Surrogate-model predictions

## P63/mcm Mn5Ge3(10-10) on Pm-3m TbZn(100)
surrogate r2SCAN+rVV10 results
W_sep: 3.07 J/m^2

## MgAu(111) (Pm-3m) on a PtSn(10-11) (P63/mmc) substrate
surrogate r2SCAN+rVV10 results
W_sep: 2.42 J/m^2

## MgSc2S4(110) (Fd-3m) on a Cu3VS4(110) (P-43m) substrate
surrogate r2SCAN+rVV10 results
W_sep: 1.35 J/m^2

## Ti5Al2C3(0001) (R-3m) on a HfTe5(010) (Cmcm) substrate
surrogate r2SCAN+rVV10 results
W_sep: 2.29 J/m^2

## TaGe2(10-11) (P6222) on a Cu3Sn(100) (Pmmn) substrate
surrogate r2SCAN+rVV10 results
W_sep: 2.18 J/m^2

## HfSi2(010) (Cmcm) on a Co2Si(100) (Pnma) substrate
surrogate r2SCAN+rVV10 results
W_sep: 5.55 J/m^2

## LaSb(100) (Fm-3m) on a TiW(110) (Fd-3m) [bcc (110)] substrate
surrogate r2SCAN+rVV10 results
W_sep: 2.09 J/m^2

## Rh2P(111) (Fm-3m) on a Rb2Te(111) (Fm-3m) substrate
surrogate r2SCAN+rVV10 results
remark: this method failed a lab check: work of separation
W_sep: 0.61 J/m^2

## TiTe2(0001) (P-3m1) on a Ta2Si(101) (I4/mcm) substrate
surrogate r2SCAN+rVV10 results
W_sep: 1.36 J/m^2

## Pm-3n V3Sb(111) on Fm-3m Li2S(111)
surrogate r2SCAN+rVV10 results
remark: this method failed a lab check: work of separation
W_sep: 1.63 J/m^2

## LuRh2(100) (Fd-3m) on a WB2(0001) (P63/mmc) substrate
surrogate r2SCAN+rVV10 results
W_sep: 4.58 J/m^2

## WN(10-10) (P-6m2) on a TlInTe2(100) (I4/mcm) substrate
surrogate r2SCAN+rVV10 results
remark: this method failed a lab check: work of separation
W_sep: 0.41 J/m^2

## Pd(111) bonded to N-terminated Ta2N(11−21) (ε-Fe2N structure)
surrogate r2SCAN+rVV10 results
remark: this method has passed no lab check, and failed one on pairs that react
W_sep: 3.01 J/m^2

## SrTl(100) (Pm-3m) on a SiC(110) (F-43m) substrate
surrogate r2SCAN+rVV10 results
remark: this method failed a lab check: work of separation
W_sep: 1.85 J/m^2

## FeAl3Si2(110) (Pbcn) on a Sn(110) (I41/amd) substrate
surrogate r2SCAN+rVV10 results
W_sep: 1.68 J/m^2

## Fm-3m RbCl(100) on Fm-3m PbTe(100)
surrogate r2SCAN+rVV10 results
W_sep: 0.36 J/m^2